Properties predicted by machine learning for known or invented materials

According to ML-HSE06, Sn₂GeN₄ (space group F4̄3m) has an electronic permittivity of 6.22.

At the ML-HSE06+D3 level, GeSbTe₂F (space group C2/m) shows an electronic permittivity of 15.6.

At the ML-r²SCAN level, FeInAl₂O₆ (space group P3̄m1) shows an electronic permittivity by r2SCAN of 4.21.

At the ML-HSE06 level, NaH₂PO₃ (space group Pna2₁) shows an electronic permittivity of 2.22.